Crystal; Space group; Method; Result
BiSb4Te2; No. 164; ML-DFT-r2SCAN; electron-phonon resistivity at 300 K 96 uOhm cm
Rb3LiBr4; Cmmm; ML-DFT-HSE06; estimated E_gap 5.32 eV